crystal  space group  case  theory  remark  result
CdTlSe₂I  C2/m, #12  -  ML-HSE06  -  high-frequency relative permittivity 7.7
Si₀.₄₆La₀.₂₇Ta₀.₂₇O₂ glass  -  -  ML-r2SCAN  a learned potential made the glass  predicted E_gap (incl. tail states) 4.1 eV
BaMg₂Bi₂(10-11) deposited on bcc W(111)  -  -  ML-r2SCAN+rVV10  this method failed a lab check  W_sep 2.2 J m⁻²
CuFeSr₂As₂SeS₆(1 0 0)  Pmm2, #25  -  ML-r2SCAN+D4  -  ionization energy 5.0 eV
RhNiCoV(1 1 1)  Pmmm, #47  -  ML-r2SCAN  -  surface energy σ 2.5 J m⁻²
SnCu₄Al₃Er₃(1 0 0)  P-43m, #215  -  ML-r2SCAN  -  r2SCAN-calculated oxygen adsorption energy ΔE_O -3.0 eV
NiAl₈MgSb₄O₂₄  C2/m, #12  at T = 300 K  ML-r2SCAN  -  isotopically pure lattice thermal conductivity 19 W/m·K
UNa₅Se₅  C2/m, #12  -  ML-r2SCAN and r2SCAN+rVV10  -  static dielectric constant κ 11
W₃Te₂Se₄  P-6m2, #187  point defect Cr(W), in the growth limit that most favours this defect  ML-r2SCAN+rVV10 with HSE06 band edges  further charges may be stable  midgap formation energy 0.9 eV
PaBO₄  I4₁/amd, #141  point defect B(Pa)  ML-HSE06  further charges may be stable  (+/0) CTL above the VBM 0.9 eV
BiCo₄Cd₄P₃  R-3m, #166  -  ML-r2SCAN  -  bulk resistivity at room temperature 26 micro-ohm cm
Os₃WZr₂(01-12)  R-3m, #166  -  ML-r2SCAN  -  work function 4.1 eV
amorphous SiO₂/HfO₂ with a mixed-oxide dipole layer (50% Al, 50% Mg, 10.9×10¹⁴ cations/cm²)  -  -  ML-r2SCAN  a learned potential made the glass; this method failed a lab check; the HfO2 is largely crystalline  gate threshold voltage shift -0.13 V
MnCu₂SiTe₄(0 0 1)  I-42m, #121  -  an ML model of the study of adsorption in HSE06 (starting from r2SCAN's structures)  -  HSE06 adsorption energy of S 0.6 eV
MgF₂(100)/HfSiO₄(001) [I4₁/a] junction  -  -  ML-r2SCAN+rVV10 with HSE06 band edges  -  VBM of MgF₂ relative to HfSiO₄ -2.4 eV
amorphous Hf54Si30Ta16 oxide  -  -  ML-r2SCAN+rVV10  a learned potential made the glass  tensile modulus 104 GPa
WTiHfC₃  Immm, #71  -  ML-r2SCAN  -  mean linear CTE at 300 K 6 ppm/°C
hexagonal GaN(11-20) covered by PtSi(100)  -  -  ML-r2SCAN+rVV10 with HSE06 band edges  this method failed a lab check  n-type barrier height 1.1 eV
Bi₂TeO₆(111) covered by HoHg(111)  -  -  ML-r2SCAN+rVV10 with HSE06 band edges  this method failed a lab check; 4f levels left out  n-type barrier height 0.0 eV
Yb₄OCl₆  P6₃mc, #186  -  ML-r2SCAN  -  bulk modulus K 45 GPa
MoRh₂Ba₃O₉  P6₃/mmc, #194  -  ML-r2SCAN  -  CBM effective mass 4 m0
CuCdSi₅As₅P₄  Pnma, #62  -  ML-r2SCAN+rVV10  -  effective mass of a hole (m*h) 0.8 m0
SbTa/a-HfSiO₄ stack  -  -  ML-r2SCAN  a learned potential made the glass; this method failed a lab check  EWF 4.8 eV
Cd₄RbAs₃  P4/mmm, #123  -  ML-HSE06  -  high-frequency relative permittivity 10